Rough figures, taken from calculations and perturbed at random.

The table lists the approximate HSE06 metastable transition level ε(1-/2-) measured down from the CBM for the F_i–B_Si center in zinc-blende SiGe (#216, an ordered alloy) (remark: B_Si–F_i can rearrange into a lower defect) as about 0.3 eV.
For the metastable transition level ε(0/1-) measured down from the CBM of the Y_Hf–Y_Hf center in HZO (#7, an ordered alloy), approximate HSE06 yields about 5.07 eV.
Our approximate HSE06 estimate of the metastable transition level ε(6+/5+) measured down from the CBM for the Ti_Hf–C_O center in HZO (#7, an ordered alloy) (remark: the host may rearrange around C_O–Ti_Hf(+6); C_O–Ti_Hf(+6) may not be converged) is about 2.8 eV.
Property: metastable transition level ε(0/1-) measured down from the CBM; system: the Si_C–P_C center in carbon (#227); approximate HSE06 value: 0.8 eV.
The table lists the approximate HSE06 metastable transition level ε(3-/4-) measured down from the CBM for the Mg_Hf–Ca_Hf center in m-hafnia (remark: Ca_Hf–Mg_Hf(-4) may not be converged) as 3.4 eV.
The approximate HSE06 result for the metastable transition level ε(3+/2+) measured down from the CBM of the Cu_i–C_O center in α-aluminum oxide (remark: the host may rearrange around C_O–Cu_i(+3); a level of C_O–Cu_i may be missing) is 5.5 eV.
At the approximate HSE06 level, the metastable transition level ε(2+/1+) measured down from the CBM for Si on Ga's site next to a vacancy of O in β-Ga2O3 (C2/m) is 1.80 eV.
The short answer is that the approximate HSE06 metastable transition level ε(4+/3+) measured down from the CBM for the N_O–Fe_Ga center in β-gallium(III) oxide (remark: the host may rearrange around Fe_Ga–N_O(+4); Fe_Ga–N_O(+4) may not be converged) is 3.58 eV.
The predicted metastable transition level ε(3+/2+) measured down from the CBM for the H_i–N_O center in IGZO (#10, an ordered alloy), using approximate HSE06, is about 2.47 eV.
Approximate HSE06 predicts the metastable transition level ε(3+/2+) measured down from the CBM for the S_O–Ba_Hf center in monoclinic hafnia (#14) to be 5.0 eV.
In the approximate HSE06 description of C on N's site next to interstitial F in wurtzite GaN (P63mc) (remark: C_N–F_i can rearrange into a lower defect), the metastable transition level ε(0/1-) measured down from the CBM is about 0.70 eV.
With exchange and correlation described by approximate HSE06, the metastable transition level ε(0/1-) measured down from the CBM for the Si_N–B_Si center in β-silicon nitride (remark: B_Si–Si_N(0) can rearrange into a lower defect; B_Si–Si_N can rearrange into a lower defect) is 1.08 eV.
With approximate HSE06, the metastable transition level ε(4+/3+) measured down from the CBM for C on O's site next to Mg on Hf's site in monoclinic HfO2 (P21/c) (remark: the host may rearrange around C_O–Mg_Hf(+4); C_O–Mg_Hf(+4) may not be converged) is 2.7 eV.
When In on Hf's site next to La on Hf's site in monoclinic HfO2 (P21/c) is treated with approximate HSE06, the metastable transition level ε(1-/2-) measured down from the CBM is about 4.34 eV.
In approximate HSE06, the metastable transition level ε(0/1-) measured down from the CBM associated with the F_O–Ca_Hf center in monoclinic hafnia is 5.3 eV.
In approximate HSE06, the metastable transition level ε(1+/0) measured down from the CBM associated with the V_O–Mg_Ga center in monoclinic gallium(III) oxide is 0.50 eV.
For the Si_Y–N_O center in bixbyite yttria, the metastable transition level ε(0/1-) measured down from the CBM at the approximate HSE06 level of theory is about -0.1 eV.
